1. Zr2FeIrSb2 [Amm2]: ML-DFT-r2SCAN formation energy -0.64 eV/atom
2. Os(0001)/CaWO4(112) stack: ML-r2SCAN+rVV10 with HSE06 band edges n-type Schottky barrier height 1.61 eV